# Surrogate-model predictions for possibly hypothetical materials (not calculations)

## Mg2SnSiN4 (Pc), Sb on Sn's site
an ML model of the study of a defect (r2SCAN+rVV10, against HSE06's band edges, with one trapped carrier's self-interaction removed) results
remark: further charges may be stable
defect formation energy for a midgap Fermi level, minimized over the allowed atomic chemical potentials: 0.67 eV

## crystalline Mo3Sc on amorphous ZrO2
ML-DFT (r2SCAN) results
remark: a learned potential made the glass; this method failed a lab check
eWF: 3.66 eV

## Sr6ScAl(LaO3)6 (R-3, #148), Mg_Al defect
ML-r2SCAN with HSE06 band edges results
remark: further charges may be stable
trap level Et − Ev (0/−): 0.86 eV

## film of IrRu on amorphous ZrO2
ML-DFT (r2SCAN) results
remark: a learned potential made the glass; this method failed a lab check
eWF: 4.62 eV